Estimates, from a fitted model

ML-estimated bandgap [eV]:
Rb0.6Ag0.4HoTe2: 1.37
Ba3Al2P4: 1.78
Mg0.04Ca1.96Si: 1.37
BaCu2Ge0.07Sn0.93Se4: 1.61
AlSb0.01As0.99: 2.13
Ca0.04Sr0.96S: 4.25
TmClS0.6O0.4: 4.06
SnTeSe: 0.63
Ag3SBr0.4I0.6: 1.01
CeSeF (space group P4/nmm): 2.02
CuAl0.09Ga0.91Te2: 1.35
Zn0.15Sr0.85Te: 2.67
LiTmSe2: 2.86
Sc2Te0.15S2.85: 1.77
LiSeBiO (space group P4/nmm): 1.04
Sr6Ga2FeN7: 1.04
Gd0.06Ru0.94YO3: 0.76
ScGa0.4Au0.6ZnO4: 2.88
MgMoPb2O6: 2.72
CsYS2: 3.89
Zn3S9Bi4: 1.37
Ca1.94Sr0.06Ge: 1.09
Na2AgSbSe3: 1.67
Ag2BeGeS4 (space group I-4): 2.86